Q: What does ML-r2SCAN+rVV10 give for P63/mmc PdTe(10-10) on Pnma CsPbBr3(010) (remark: this method failed a lab check)?
A: The ideal work of separation (W_sep) is 0.3 J/m^2.